Surrogate-model predictions

crystal  theory  remark  result
PtGe2(010)/Ag3PO4(110)  estimated r2SCAN+rVV10  this method failed a lab check: work of separation  separation work 1.41 J/m^2
TiTc(100)/tetragonal BaTiO3(100)  estimated r2SCAN+rVV10  this method failed a lab check: work of separation  separation work 2.57 J/m^2
R-3m PtCoO2(11-20) on P-3m1 SrZn2As2(10-11)  estimated r2SCAN+rVV10  this method failed a lab check: work of separation  separation work 1.64 J/m^2
Pt(001) on a molybdenum disilicide-structured MoSi2(110) substrate  estimated r2SCAN+rVV10  this method has passed no lab check, and failed one on pairs that react  ideal work of separation (W_sep) 4.71 J/m^2
NbP(001)/NbRu(110)  estimated r2SCAN+rVV10  -  separation work 5.02 J/m^2
ErMg(100)/V2AlC(0001)  estimated r2SCAN+rVV10  -  separation work 3.16 J/m^2
I4/mmm Pa(101) on I4/mcm RbN3(001)  estimated r2SCAN+rVV10  this method failed a lab check: work of separation  separation work 2.74 J/m^2
TmTl(111)/Ti3Ge(110)  estimated r2SCAN+rVV10  -  separation work 2.41 J/m^2
Ag(111)/TiAlN2(001) [rock salt (100)]  estimated r2SCAN+rVV10  -  separation work 1.77 J/m^2
Pnma Pd3B(001) on F-43m BeTe(110)  estimated r2SCAN+rVV10  this method failed a lab check: work of separation  separation work 1.36 J/m^2
Ti2O(0001)/CaPtO3(110)  estimated r2SCAN+rVV10  this method failed a lab check: work of separation  separation work 7.74 J/m^2
Ta(100)/YNiSb(110)  estimated r2SCAN+rVV10  this method failed a lab check: work of separation  separation work 2.78 J/m^2
LaYO3(100)/Pb2ZrTiO6(100) [perovskite (110)]  estimated r2SCAN+rVV10  -  separation work 2.53 J/m^2
Sr(111) on a molybdenum disilicide-structured WSi2(101) substrate  estimated r2SCAN+rVV10  this method has passed no lab check, and failed one on pairs that react  ideal work of separation (W_sep) 2.23 J/m^2
CoGe2(110)/PdTe(10-10)  estimated r2SCAN+rVV10  -  separation work 1.74 J/m^2
Ti2AlN(0001)/Sm2O2Se(01-11)  estimated r2SCAN+rVV10  this method failed a lab check: work of separation  separation work 2.69 J/m^2
HfN(100)/Mg(0001)  estimated r2SCAN+rVV10  -  separation work 1.39 J/m^2
P63/mmc YCuO2(11-20) on I-42d MgSiAs2(001)  estimated r2SCAN+rVV10  -  separation work 1.61 J/m^2
Nb3B4(001)/Li2AgSb(110)  estimated r2SCAN+rVV10  this method failed a lab check: work of separation  separation work 2.27 J/m^2
HfIr3(100)/RuS2(100)  estimated r2SCAN+rVV10  this method failed a lab check: work of separation  separation work 3.52 J/m^2
Y2C(0001)/NbAu2(10-10)  estimated r2SCAN+rVV10  -  separation work 3.48 J/m^2
Fe3Al2Si4(001)/NaAlF4(010)  estimated r2SCAN+rVV10  this method failed a lab check: work of separation  separation work 0.43 J/m^2
ZrTe5(010)/LaCu2(10-11)  estimated r2SCAN+rVV10  -  separation work 1.46 J/m^2
P4/mmm FeNi(100) on R-3m RbLuSe2(11-20)  estimated r2SCAN+rVV10  this method failed a lab check: work of separation  separation work 1.15 J/m^2